Machine-learning estimates, not calculations

a film of rhombohedral molybdenum disulfide (0001) on stannite-type Cu2CdSnTe4(103) was studied in ML-estimated r²SCAN+rVV10, where its W_sep equals 0.19 J/m². Within ML-estimated r²SCAN+rVV10, a film of indium monoselenide (0001) (P63/mmc) on cubic K2Pt(111) is found to have a W_sep of 0.3 J/m². P4/mmm CoPt(101) on I4/mcm Mo5Ge3(110) was studied in ML-estimated r²SCAN+rVV10, where its W_sep equals 3.75 J/m². Within ML-estimated r²SCAN+rVV10, a film of CsCl-type VTc(100) on body-centered cubic potassium(100) is found to have a W_sep of 0.93 J/m². Within ML-estimated r²SCAN+rVV10, a film of cubic neodymium monoselenide (100) on cubic MgAg(110) is found to have a W_sep of 1.08 J/m². Within ML-estimated r²SCAN+rVV10, a film of cubic LaRu2(100) on matlockite-type neodymium oxychloride (001) (remark: this method failed a lab check: work of separation) is found to have a W_sep of 0.65 J/m². a film of cubic lanthanum(100) on hexagonal gallium nitride (10-10) was studied in ML-estimated r²SCAN+rVV10 (remark: this method failed a lab check: work of separation), where its W_sep equals 2.53 J/m². a film of FeB-type zirconium monogermanide (110) on cubic iron(II,III) oxide (100) was studied in ML-estimated r²SCAN+rVV10, where its W_sep equals 1.92 J/m².